Learned estimates of DFT results for real and hypothetical materials:

Compound  Symmetry  Theory  v_F,rms [×10⁵ m/s]
La2Ni4SbP3  P-4m2  ML-r2SCAN meta-GGA  4.18
Au₃YGe₂  Immm, orthorhombic  ML-r2SCAN meta-GGA  6.25
SrPt₃O₄  Pm3̄n, cubic  ML-r2SCAN meta-GGA  3.31
Mg6Zn11InAg24  C2/m  ML-r2SCAN meta-GGA  10.3
Ca₁₆Ga₂Cu₆Ge₉F₁₅  Cm, monoclinic  ML-r2SCAN meta-GGA  4.70
ZrCo₃Cu₂  P6/mmm, hexagonal  ML-r2SCAN meta-GGA  3.37
Ba₂La₆PdRu₁₅  R3m, rhombohedral  ML-r2SCAN meta-GGA  2.49
SrTaCrTi  F-43m  ML-r2SCAN meta-GGA  3.79
La₂ThCu₃SbPd₆  I4mm, tetragonal  ML-r2SCAN meta-GGA  3.93
Mg₆Sc₃Ta₂Ru₉  Imm2, orthorhombic  ML-r2SCAN meta-GGA  3.58
ErMoC₃  P2₁/m, monoclinic  ML-r2SCAN meta-GGA  4.39
SrTi2ZnGa  I-4m2  ML-r2SCAN meta-GGA  2.89
Sc₆TeSe₂S₃  C2/m, monoclinic  ML-r2SCAN meta-GGA  3.60
HfIr2Au4  C2/m  ML-r2SCAN meta-GGA  4.85
CaPtIn  Pnma, orthorhombic  ML-r2SCAN meta-GGA  6.03
InSi₆Ni₆Pd₈Pt₃  Imm2, orthorhombic  ML-r2SCAN meta-GGA  3.82
HfNi6Al  P4/mmm  ML-r2SCAN meta-GGA  2.62
La2IrPd  P4/mmm  ML-r2SCAN meta-GGA  6.30
ordered CaSi₀.₇₅Ge₀.₂₅Ni₄  P4/nmm, tetragonal  ML-r2SCAN meta-GGA  2.45
CuSb₃  R3̄m, rhombohedral  ML-r²SCAN+rVV10  12.0
Sr₄ZnNi₃Pt₈  P6₃/mmc, hexagonal  ML-r2SCAN meta-GGA  3.10
Y₃TiCu₁₀Ge₇  P4/nmm, tetragonal  ML-r2SCAN meta-GGA  4.91
Ag₅AsP  P4/mmm, tetragonal  ML-r2SCAN meta-GGA  7.06
Sr3Ti6Co3Si7Ni21  P-3m1  ML-r2SCAN meta-GGA  2.03
Mg4SbIr15Pt18  P4/mmm  ML-r2SCAN meta-GGA  3.49
ordered Ba₂InSi₁.₅Ge₁.₅  R3m, rhombohedral  ML-r2SCAN meta-GGA  4.03
ScTa₁₄Rh  Amm2, orthorhombic  ML-r2SCAN meta-GGA  3.80
Mg₃Rh₃Ni₂  Pmmm, orthorhombic  ML-r2SCAN meta-GGA  4.19
La2VY  Cm  ML-r2SCAN meta-GGA  2.21
Y2Sc2Ag3Au  P21/m  ML-r2SCAN meta-GGA  2.84
In₃NbGa₂  Cmmm, orthorhombic  ML-r2SCAN meta-GGA  5.68
V₆IrIn  Pm3̄, cubic  ML-r2SCAN meta-GGA  2.01